Estimates for ideal, clean interfaces

Task: estimate the ML-estimated r2SCAN+rVV10 result for BiTi$_{8}$O$_{7}$(010) grown on SiS$_{2}$(010) (remark: this method failed a lab check: work of separation).
Answer: work of separation 0.6 J/m²

Q: What does ML-estimated r2SCAN+rVV10 give for CrO$_{2}$(110) grown on AuZn(110)?
A: The work of separation is 1.53 J/m².

Q: What does ML-estimated r2SCAN+rVV10 give for Mg(0001) grown on rhombohedral InSe(0001) (remark: this method failed a lab check: work of separation)?
A: The work of separation is 0.28 J/m².

Task: estimate the ML-estimated r2SCAN+rVV10 result for LuPd(110) grown on VRh$_{3}$(110).
Answer: work of separation 4.03 J/m²